Formula & Space group & Method & Remark & Highest zone-center phonon frequency [cm-1] \\
\hline
CaAuF$_{6}$ & #12 & ML-DFT (r2SCAN) & without LO-TO splitting & 591 \\